Provenance: each value below was estimated by a machine-learned model emulating the named method, and none was calculated or measured. Some random noise has been added.

Modelling the Ga/SiGe(001) heterointerface hosting In substituting for Si (remark: an idealized interface) with ML-predicted r2SCAN, one finds that the minimum segregation energy (interface minus semiconductor interior, at the most favourable site) is -0.71 eV.
For a system consisting of the vanadium interstitial at the IrSi/Si(110) interface (remark: an idealized interface), the ML-predicted r2SCAN best-site segregation energy is about -2.0 eV.
Based on ML-predicted r2SCAN, the interfacial dopant segregation energy for the As_Si substitutional defect at the junction of V5Si3 and SiGe(110) (remark: an idealized interface) is estimated at -0.93 eV.
Modelling the Al_Si substitutional defect at the interface of Zr5Si3 on Si(111) (remark: an idealized interface) with ML-predicted r2SCAN, one finds that the segregation energy (dopant energy at the best interface site minus that inside the semiconductor) is -1.04 eV.
Turning to P on a host lattice site at the junction of RhTe2 and Ge(110) (remark: an idealized interface), the ML-predicted r2SCAN dopant segregation energy (positive if the dopant prefers the semiconductor interior to every interface site) amounts to -1.03 eV.
Evaluating the dopant segregation energy (best interface site relative to the semiconductor interior, negative if the interface is preferred) for an interstitial Fe atom sitting between the PdGa (relaxed from COD 8103055) film and the Si(111) surface (remark: an idealized interface) with ML-predicted r2SCAN gives about -1.08 eV.
Entry for interstitial Ru at the plane of contact between Rh2Si (Co2Si type) and Si(111) (remark: an idealized interface): ML-predicted r2SCAN interfacial segregation energy = -2.3 eV.
Turning to substitutional P at the junction of HfGe and Si(001) (remark: an idealized interface), the ML-predicted r2SCAN interfacial dopant segregation energy amounts to -0.68 eV.
